Estimates for ideal, clean interfaces

estimated r2SCAN+rVV10 predicts that fcc Cu(111) on top of orthorhombic SrCO3(100) (remark: this method failed a lab check: work of separation) has a work of separation of 0.68 J m⁻².